Approximate values: calculated results with some random noise added.

In the case of V_{Mo}-mediated Ge_{Mo} diffusion in Mo (molybdenum) (Im-3m, No. 229, bcc), the vacancy formation energy from approximate r2SCAN is 3.50 eV.
If approximate r2SCAN is used for the aluminum–aluminum complex (AlSi–AlSi) in low quartz (silicon(IV) oxide), the resulting binding energy (positive if they attract) (Al_Si(-1) + Al_Si(0) → Al_Si–Al_Si(-1)) is 0.47 eV.
Entry for the fluorine–vacancy complex (FN–VGa) in hexagonal gallium mononitride: approximate r2SCAN lowest energy found relative to the nearest pair (charge -1, 3.73 Å apart) = about 2.02 eV.
The approximate r2SCAN+rVV10 with HSE06 band edges number for the hole barrier from the lower sheet into the upper of a bilayer with GeSe on top of ZrNI (remark: this method failed a lab check: barrier for holes) is -0.6 eV.
The predicted transition level above valence band (-2/-3) for a magnesium divacancy (VMg–VMg) in B1 magnesium monoxide, using approximate r2SCAN, is about 0.7 eV.
Our approximate r2SCAN estimate of the free energy of segregation to grain boundaries for Rh in Cu at 750 K is about 0.09 eV.
Method: approximate r2SCAN; property: segregation energy at the deepest site; structure: O in Al at 850 K; value: 0.09 eV.
Density functional theory with approximate r2SCAN puts the solute-vacancy binding energy (positive if they attract) for V_{Ni}-mediated Ge_{Ni} diffusion in Ni (nickel) (Fm-3m, No. 225, fcc) at about 0.24 eV.
System: the hafnium–lithium complex (HfGa–LiGa) in β-gallium sesquioxide (C2/m, No. 12); functional: approximate PBE0; binding energy (positive if they attract) (Hf_Ga(+1) + Li_Ga(-2) → Hf_Ga–Li_Ga(-1)): 1.13 eV.
At the approximate r2SCAN level, the migration barrier (along [0 0 1]) for ruthenium hopping between interstitial positions in GeO2 (germanium(IV) oxide) (P3_121, No. 152, α-quartz, doubly positive, unpaired electrons: 2) (remark: If the spin changes on the way, to 4 unpaired electrons, the barrier in r2SCAN could be as low as 0.44 eV; If the spin changes on the way, to 4 unpaired electrons, the barrier in HSE06 could be as low as 0.42 eV) is 0.7 eV.
The hole barrier from the first layer into the second for the Si0.84375Ge0.15625/Si0.96875Sn0.03125 interface on Si0.75Ge0.25(001), according to approximate HSE06 + SOC, is 0.0 eV.
Within the approximate PBE0 approximation, the binding energy (positive if they attract) (N_O(0) + Li_i(+1) → N_O–Li_i(+1)) for the nitrogen–lithium complex (N_{O}–Li_{i}) in monoclinic gallium sesquioxide takes the value 0.0 eV.
As for P for Ge in the film (site 7, with 4 Ti and 2 Ge as neighbours) at a contact of amorphous Ti0.33(Si,Ge)0.67 on Si0.5Ge0.5, sample 1, the segregation energy from the bulk with approximate HSE06 + SOC comes out at about -1.79 eV.
For the migration barrier (along [0 1 0]) for silicon hopping between interstitial positions in Al2O3 (aluminum(III) oxide) (C2/m, No. 12, θ-phase, net charge 0), the approximate r2SCAN value is 0.12 eV.
Next is V_{Mo}-mediated Mn_{Mo} diffusion in Mo (molybdenum) (Im-3m, No. 229, bcc), where approximate r2SCAN puts the vacancy formation energy at about 3.14 eV.
